Estimates, from a fitted model

# ML-estimated modulus of compression [gigapascals]; ML-estimated total thermal conductivity [W/(m K)]
GdMgMn9Sn8: 72 6.3
Fm-3m Cs2.55K0.45LaI6: 10.2 0.445
AlAuB: 164 51
Nd2Ge2S7: 48.9 1.08
CeTiSe4: 57 0.89
CCoGe: 198 24.7
Ir0.2Pt0.8: 281 45.6
Te3P2: 27.5 1.65